Ga2Zn2GeSn (space group P-1) | ML-r2SCAN meta-GGA | atomisation energy per atom: 2.54 eV atom⁻¹
Na2CaY4HF17 (space group P-3, No. 147) | ML-r2SCAN meta-GGA | non-SOC r2SCAN band gap: 7.79 eV
ScLa3Y3N8 (space group R-3m) | ML-r2SCAN meta-GGA | interband imaginary permittivity ε″ at 1 eV: 3.88
La4Ni9Al24 (space group P-1, No. 2) | ML-r2SCAN meta-GGA | electrical resistivity times electron mean free path (ρ·λ) for transport along the best axis: 18.2 ×10⁻¹⁶ Ω m²